Estimated by a model fitted to DFT

* fcc Rh(111)/cubic BeS(100) interface: ML-estimated r²SCAN+rVV10 (remark: this method failed a lab check: work of separation) separation work 1.9 J/m2
* CoAl(110) on Ta-ended TaN(10−12) (tungsten carbide structure): ML-estimated r²SCAN+rVV10 (remark: this method has passed no lab check, and failed one on pairs that react) ideal work of separation (W<sub>sep</sub>) 3.7 J/m2
* cubic Co<sub>2</sub>MnSi(111)/cubic Rb<sub>2</sub>PbCl<sub>6</sub>(110) interface: ML-estimated r²SCAN+rVV10 (remark: this method failed a lab check: work of separation) separation work 1.9 J/m2
* tetragonal CdZnTe<sub>2</sub>(112) [zincblende (110)]/orthorhombic In<sub>4</sub>Te<sub>3</sub>(010) interface: ML-estimated r²SCAN+rVV10 separation work 0.3 J/m2
* orthorhombic CrB(021)/cubic ZnGa<sub>2</sub>O<sub>4</sub>(111) interface: ML-estimated r²SCAN+rVV10 (remark: this method failed a lab check: work of separation) separation work 3.1 J/m2
* C49 ZrSi<sub>2</sub>(010)/orthorhombic LaAsTe(001) interface: ML-estimated r²SCAN+rVV10 (remark: this method failed a lab check: work of separation) separation work 1.7 J/m2
* Im-3m Na(100) on P63mc CdBr2(0001) [4H polytype]: ML-estimated r²SCAN+rVV10 (remark: this method failed a lab check: work of separation) separation work 0.4 J/m2
* cubic K<sub>2</sub>Pt(111)/6H SiC(0001)A interface: ML-estimated r²SCAN+rVV10 separation work 1.8 J/m2
* Fm-3m CaSe(100) on P-4m2 AlGaAs2(112) [zincblende (110)]: ML-estimated r²SCAN+rVV10 separation work 0.5 J/m2
* cubic ScB<sub>12</sub>(110)/cubic RuSi(110) interface: ML-estimated r²SCAN+rVV10 (remark: this method failed a lab check: work of separation) separation work 3.4 J/m2
* cubic TmAu(110)/cubic Th<sub>3</sub>P<sub>4</sub>(110) interface: ML-estimated r²SCAN+rVV10 (remark: this method failed a lab check: work of separation) separation work 1.9 J/m2
* cubic VN(100)/orthorhombic PtGe(011) interface: ML-estimated r²SCAN+rVV10 separation work 1.4 J/m2